Formula & Space group & Functional & Rigidity modulus [GPa] \\
\hline
MnCu$_5$As & P4/mmm & ML-r²SCAN & 45 \\
TaIrPtAu & I$\bar{4}$m2 & ML-r²SCAN & 107 \\
Y3ScTi3Ga5 & P63/mmc & ML-r²SCAN & 55 \\
Pd$_2$CuAl$_3$ & P4/mmm & ML-r²SCAN & 60 \\
SrAcSn$_3$ & I$\bar{4}$2d & ML-r²SCAN & 18 \\
Ca$_2$Cu$_6$As$_5$ & Pm & ML-r²SCAN & 32 \\
HfPbS$_4$ & P$\bar{1}$ & ML-r2SCAN+rVV10 & 18 \\
Cs$_2$Ag$_4$S$_3$ & C2/m & ML-r²SCAN & 13 \\
Ba$_3$Ga$_2$Cr$_{12}$S$_{24}$ & I$\bar{4}$m2 & ML-r²SCAN & 38 \\
Ti$_{12}$Tl$_5$C$_8$ & P$\bar{6}$m2 & ML-r²SCAN & 100 \\
LaPd$_4$Si$_{12}$ & Im$\bar{3}$ & ML-r²SCAN & 17 \\
Sr$_2$Rh$_2$Pt & P321 & ML-r²SCAN & 33 \\
ScHfAg4 & P-6m2 & ML-r²SCAN & 39 \\
Gd$_3$MoO$_7$ & Pnma & ML-r2SCAN+U & 68 \\
Er$_2$Ti$_{12}$Ga$_3$Sb$_2$As$_3$ & Pn$\bar{3}$ & ML-r²SCAN & 70 \\
TiRuSn & F$\bar{4}$3m & ML-GGA-PBEsol & 29 \\